Rough figures, taken from calculations and perturbed at random

HfZrO4 [Pc], C on O's site, an ordered alloy; approximate HSE06 (remark: the host may rearrange around C_O(+4)); transition level ε(3+/4+) measured from the VBM 2.58 eV
C [Fd-3m], substitutional As adjacent to substitutional P (As_C–P_C); approximate HSE06 (remark: As_C–P_C(0) has rearranged away from the named sites; the host may rearrange around As_C–P_C(0); As_C–P_C(-1) has rearranged away from the named sites; the host may rearrange around As_C–P_C(-1)); transition level ε(-/0) measured from the VBM 4.23 eV
α-Al2O3, N-for-O substitution adjacent to a Zn-for-Al substitution (N_O–Zn_Al); approximate HSE06; transition level ε(0/2+) measured from the VBM 1.84 eV
diamond cubic Si [Fd-3m], N on Si's site next to Pt on Si's site; approximate HSE06 (remark: N_Si–Pt_Si(-1) has rearranged away from the named sites); transition level ε(-/+) measured from the VBM 0.33 eV
zincblende BN, Si-for-B substitution adjacent to a N vacancy (Si_B–V_N); approximate HSE06; transition level ε(2-/-) measured from the VBM 4.73 eV
monoclinic HfO2 [P21/c], Ti on Hf's site next to a vacancy of O; approximate HSE06; transition level ε(+/2+) measured from the VBM 2.63 eV
cubic Y2O3 [Ia-3], Si on Y's site next to Si on Y's site; approximate HSE06 (remark: the host may rearrange around Si_Y–Si_Y(0); the host may rearrange around Si_Y–Si_Y(-2)); transition level ε(2-/0) measured from the VBM 5.07 eV
fluorite CaF2, O-for-F substitution adjacent to an Y-for-Ca substitution (O_F–Y_Ca); approximate HSE06 (remark: the host may rearrange around O_F–Y_Ca(-2)); transition level ε(2-/0) measured from the VBM 9.39 eV
hexagonal La2O3 [P-3m1], F-for-O substitution adjacent to a N-for-O substitution (F_O–N_O); approximate HSE06 (remark: F_O–N_O(+2) has rearranged away from the named sites; the host may rearrange around F_O–N_O(+2); F_O–N_O(+1) is lower with its parts further apart); transition level ε(+/2+) measured from the VBM 2.74 eV
monoclinic Ga2O3, Li-for-Ga substitution adjacent to a Si-for-Ga substitution (Li_Ga–Si_Ga); approximate HSE06; transition level ε(-/0) measured from the VBM 1.35 eV
GaAs, Mg-for-Ga substitution adjacent to an O-for-As substitution (Mg_Ga–O_As); approximate HSE06; transition level ε(-/0) measured from the VBM 1.22 eV
tetragonal SnO, In-for-Sn substitution adjacent to a K-for-Sn substitution (In_Sn–K_Sn); approximate HSE06; transition level ε(2-/0) measured from the VBM 0.36 eV
c-In2O3, Ti-for-In substitution adjacent to an In vacancy (Ti_In–V_In); approximate HSE06 (remark: the host may rearrange around Ti_In–v_In(+1)); transition level ε(2-/+) measured from the VBM 1.23 eV
GaSb, Be-for-Ga substitution adjacent to a Sb vacancy (Be_Ga–V_Sb); approximate HSE06 (remark: the host may rearrange around Be_Ga–v_Sb(-2)); transition level ε(2-/0) measured from the VBM 0.51 eV
rhombohedral LaAlO3 [R-3c], La vacancy (V_La); approximate HSE06; transition level ε(3-/2-) measured from the VBM 0.04 eV
AlN, Hf-for-Al substitution adjacent to a N vacancy (Hf_Al–V_N); approximate HSE06; transition level ε(2+/3+) measured from the VBM 0.33 eV
monoclinic ZrO2 [P21/c], Ga on Zr's site next to Sr on Zr's site; approximate HSE06 (remark: the host may rearrange around Ga_Zr–Sr_Zr(0); the host may rearrange around Ga_Zr–Sr_Zr(-1)); transition level ε(-/0) measured from the VBM 0.67 eV
hafnon (HfSiO4), N-for-O substitution adjacent to a Si antisite on the Hf site (N_O–Si_Hf); approximate HSE06; transition level ε(3-/2-) measured from the VBM 6.24 eV
GaN, P-for-N substitution adjacent to a N self-interstitial (P_N–N_i); approximate HSE06 (remark: P_N–N_i(+5) has rearranged away from the named sites; P_N–N_i(+5) may not be converged; P_N–N_i(+3) has rearranged away from the named sites; the host may rearrange around P_N–N_i(+5)); transition level ε(3+/5+) measured from the VBM 0.54 eV
β-Si3N4 [P63/m], Si on N's site next to interstitial O; approximate HSE06 (remark: Si_N–O_i(+1) can rearrange into a lower defect; the host may rearrange around Si_N–O_i(+1); Si_N–O_i can rearrange into a lower defect); transition level ε(-/+) measured from the VBM 2 eV
rutile GeO2 [P42/mnm], N on O's site next to Si on Ge's site; approximate HSE06 (remark: N_O–Si_Ge(+4) has rearranged away from the named sites); transition level ε(0/4+) measured from the VBM 0.81 eV